Neural-network predictions for known or invented materials (not calculations).

- C20H20N2O8Zn [No. 2]: ML-r2SCAN+rVV10 hole effective mass m_h* 10.1 mₑ
- Al6 B3 Bi3 F1 Na1 O30 Si6 [No. 160], vacancy-mediated F self-diffusion, ion charge: -1, path: the easiest: ML-HSE06 on a learned potential's paths migration energy barrier 4.06 eV
- Au2 S2 Se1 Sn1 [No. 2]: ML-r2SCAN and r2SCAN+rVV10 static k value 9.4
- sodium strontium copper bromide (NaSrCuBr4) [No. 11]: ML-r2SCAN+rVV10 m_e* 0.35 mₑ
- copper chromium oxide (Cu3Cr7O19) [No. 176]: ML-r2SCAN+rVV10 estimated E_g 0.00 eV
- B4 Be1 K4 S13 Si2 [No. 120]: ML-r2SCAN meta-GGA B_0 30.5 GPa
- strontium cobalt germanide (SrCoGe3) [No. 65]: ML-r2SCAN meta-GGA shear modulus of elasticity 48.5 GPa
- Ag1 Ca6 Pd12 Sb9 Y2 Zn5 [No. 26]: ML-r2SCAN meta-GGA shear modulus of elasticity 31.6 GPa
- H4 Mg1 O4 P2 [No. 15]: ML-r2SCAN and r2SCAN+rVV10 electronic dielectric constant 2.49
- thallium mercury technetium telluride (Tl16Hg7TcTe16) [No. 1]: an ML model of an optimally tuned hybrid with spin-orbit coupling estimated E_g 0.75 eV
- non-crystalline Ga–Na–P–O (21.4 at.% Ga, 14.1 at.% Na, 7.3 at.% P and 57.3 at.% O): ML-r2SCAN+rVV10 (remark: a learned potential made the glass) energy of formation -2.20 eV atom⁻¹
- Pd-Sc compound PdSc [No. 123], (110) facet: ML-r2SCAN meta-GGA work function 3.59 eV
- O4 Ru1 Si1 [No. 109]: ML-r2SCAN meta-GGA shear modulus of elasticity 155 GPa
- 1L Bi2Te3 in contact with Sc(0001): ML-r2SCAN+rVV10 energy per unit area to separate the interface into unrelaxed slabs 3.70 J/m2
- schafarzikite (FeSb2O4): ML-r2SCAN+U and HSE06 electronic dielectric constant 4.44
- Be16 K1 O28 Sb5 [No. 35], (110) facet, from the bulk band edges: ML-r2SCAN meta-GGA ionization potential (IP) 6.36 eV
- hexagonal PbI2(0001) [4H polytype] grown on rhombohedral CdCN2(01-12): ML-r2SCAN+rVV10 (remark: this method failed a lab check) work of separation (WoS) 0.26 J/m2
- Al4 As1 Cu6 Pd2 [No. 143]: ML-r2SCAN meta-GGA B_0 138 GPa
- Y2PtZrO6 [Cm]: ML-r2SCAN meta-GGA E_form -3.12 eV atom⁻¹
- zinc indium gallium oxide (Zn8In3Ga5O20) [No. 113]: ML-HSE06 hybrid DFT estimated E_g 2.84 eV
- Li3Rh2NpSe6 [C2/m]: ML-r2SCAN+rVV10 E_form -1.11 eV atom⁻¹
- Ag2 As4 Mn3 O14 [No. 2]: ML-r2SCAN+U and HSE06 static k value 10.1
- CdTe0.25S0.75–Ga0.8125In0.1875As heterointerface (substrate: InP(110)): ML-HSE06+SOC (remark: this method failed a lab check) valence band offset (CdS0.75Te0.25 relative to In0.1875Ga0.8125As) -0.73 eV
- N2 O4 Zn1 [No. 53], N vacancy: ML-HSE06 hybrid DFT (remark: further charges may be stable) (+1/0) thermodynamic transition level above the valence band edge 1.21 eV
- Lu2BeO4 [Fddd], (001) surface: ML-r2SCAN meta-GGA ionization potential (IP) 6.01 eV
- As5 B2 Ga1 Lu2 [No. 44]: ML-r2SCAN meta-GGA electronic contribution to the dielectric constant from r2SCAN 13.7
- Fm-3m Cu(100) on C2/c CaAl4O7(11-1): ML-r2SCAN+rVV10 (remark: this method failed a lab check) work of separation (WoS) 1.18 J/m2
- tetragonal CuGaTe2(110)/cubic TiNiSn(110) interface: ML-r2SCAN+rVV10 with HSE06 band edges valence band offset (CuGaTe2 relative to TiNiSn) -0.22 eV
- lanthanum ruthenium carbide (LaRu3C) [No. 221]: ML-r2SCAN+rVV10 estimated E_g 0.00 eV
- copper palladium oxide (CuPdO2) [No. 166]: ML-r2SCAN meta-GGA electronic contribution to the dielectric constant from r2SCAN 9.4
- TiCo2Zn [Pmmn]: ML-r2SCAN meta-GGA estimated E_g 0.00 eV
- La3 Mn4 Nb4 Si5 Y1 [No. 147]: ML-r2SCAN meta-GGA estimated E_g 0.00 eV